* R-3m As(0001) on P63mc CdSe(10-10): ML-r2SCAN+rVV10 (remark: this method failed a lab check) work of separation W_sep 0.30 J/m²
* Na3Ni2TaO6 (C2/m), (001) surface, from the bulk band edges: ML-DFT-HSE06 VBM depth below vacuum 3.26 eV
* monoclinic MgFe₂(AsO₄)₂ (P2₁/c): ML-DFT-r2SCAN static ε_r 8.1
* monoclinic Na₂PdF₄ (P2₁/c): ML-DFT-HSE06 estimated band gap 3.68 eV
* amorphous Si₁₅.₂Ti₁₄.₄Li₇.₄O₆₃: ML-DFT-r2SCAN (remark: a learned potential made the glass) static relative permittivity 10.4
* rhombohedral SrAg₂Zn₉ (R3̄m): ML-MS2 estimated band gap 0.00 eV
* tetragonal BaCu₄SbP₂(102) surface (P4/mmm): ML-DFT-r2SCAN work function Φ 4.06 eV
* Al0.0625Ga0.9375As/Al0.5625Ga0.4375As on AlP(001): ML-HSE06 + spin-orbit coupling (remark: this method failed a lab check) hole barrier from Al₀.₀₆₂₅Ga₀.₉₃₇₅As into Al₀.₅₆₂₅Ga₀.₄₃₇₅As 0.31 eV
* orthorhombic ZnAlON (Pmm2), lithium-on-zinc substitution: ML-r2SCAN with HSE06 band edges (remark: further charges may be stable) acceptor ionization energy (−/0) 1.28 eV
* tetragonal Rb₄Hg₂MoCl₄F₁₀ (P4mm): ML-r2SCAN+rVV10 electron effective mass m* 2.42 mₑ
* Mn6ZnP4 (P-3m1): ML-DFT-r2SCAN bulk modulus K 83 GPa
* In0.4375Ga0.5625Sb/Al0.5Ga0.5As0.3125Sb0.6875 on GaAs0.4375Sb0.5625(001): ML-HSE06 + spin-orbit coupling (remark: this method failed a lab check) hole barrier from In₀.₄₃₇₅Ga₀.₅₆₂₅Sb into Al₀.₅Ga₀.₅As₀.₃₁₂₅Sb₀.₆₈₇₅ 0.64 eV
* orthorhombic Ta₂Ti₄Zn₆In₂Ni(010) surface (Imm2): ML-RPBE adsorption energy of CO calculated with the RPBE functional -2.03 eV
* Ti₃SiC₂ (0001) grown on ZrS₂ (0001): ML-r2SCAN+rVV10 (remark: this method failed a lab check) work of separation W_sep 2.84 J/m²
* junction between GaAs₁₋ₓPₓ (x = 0.6875) and In₀.₂₅Ga₀.₇₅As₀.₃₁₂₅P₀.₆₈₇₅ on a (001) AlP substrate: ML-HSE06 + spin-orbit coupling (remark: this method failed a lab check) hole barrier from GaAs₀.₃₁₂₅P₀.₆₈₇₅ into In₀.₂₅Ga₀.₇₅As₀.₃₁₂₅P₀.₆₈₇₅ -0.14 eV
* Pnma GeSe(001) on P42/nmc Zn3P2(100): ML-r2SCAN+rVV10 with HSE06 band edges hole barrier from GeSe into Zn₃P₂ -0.24 eV